Surrogate-model predictions

estimated HSE06 run on monoclinic ZrO2 [P21/c], complex of S at a site normally held by O and one Al atom in place of a host Zr atom at nearest-neighbour separation (remark: shallow levels aren't counted) finished: ε(+7/+5) − E_V = 0.59 eV
surrogate HSE06 run on HfZrO4 [Pc], Ca at a Zr site next to Mg substituting for Hf, an ordered alloy finished: binding energy for all-neutral constituents = 1.34 eV
surrogate HSE06 run on monoclinic HfO2, I at an O site paired with Sn substituting for Hf (remark: shallow levels aren't counted) finished: +7/+5 charge-state transition energy above the VBM = 0.17 eV
ML-predicted DFT-HSE06 run on 4H-silicon carbide, complex of Si-site Ga and interstitial vanadium (remark: shallow levels aren't counted) finished: acceptor ionization energy (0/-) = 2.9 eV
ML-predicted r2SCAN run on Al2O3 [C2/m], Ta atom at an interstitial site in the +5 charge state, θ-phase finished: migration energy = 2.27 eV